Crystal; Space group; Method; Remark; Result
CuBC4N4; F-43m; ML-r2SCAN; -; ΔEf 0.26 eV/atom
amorphous Fe47Ni39B14; -; ML-r2SCAN; a learned potential made the glass; gravimetric density 7.94 g/cm³
Cd2GeO3; I-4m2; ML-r2SCAN+U and HSE06; -; ε∞ 4.61
MoCo2Zn2 intermetallic; R-3m; ML-r2SCAN; -; ωp 3.69 eV